Estimates, from a fitted model

# ML-estimated thermal conductivity [W m⁻¹ K⁻¹]; ML-estimated bulk modulus [gigapascals]
LaYbTe3 = 0.82 49.5
YbMg2As2 = 3.57 55
ErB3O6 = 5.9 161
ScHSe2 = 3.34 33.5
NbCu3Se2S2 = 2.93 42.2
Rb2Zn15S19 = 2.86 57
La4Nb2S2O9 = 2.27 109
Zn0.87Hg0.13S = 2.58 74
Ho1.9V0.1O3 [#206] = 5.8 153
Sn0.7Ge0.3O = 3.55 39.9
Pb0.86Sn0.14S = 0.84 48.2
TlPO2 [P21/c] = 1.90 25.3
Cs6SI4 = 0.489 12.5
TlH = 19.9 19.0
FeO0.8S0.2 = 3.64 131
Li0.81Ag0.19InSe2 = 2.17 36.5
Li9Fe4B3P4O23 = 2.80 81
AlSe = 14.3 30.1
Zr2P0.3Si0.7 [#189] = 17.9 130
CeCoBi = 1.79 67
Sc0.2Yb1.8Ge2O7 = 3.74 148
Cs2ZrTe3O12 [#62] = 1.97 64
AlF7K2Zn = 2.52 61
ZrFe0.5Co0.5Bi = 7.1 117
NbCl0.8I0.2F8 = 0.89 11.8
AsH7O6 = 1.49 21.8
NaLaTe2 = 1.58 28.0
Fe2Ge2O7 = 8.4 122
Ca3Al2P4 = 3.19 61
Rb2YLuF8 = 1.98 51
AgBe2AlS4 = 3.24 89
Sr0.1Na0.9BiTe2 = 0.56 29.5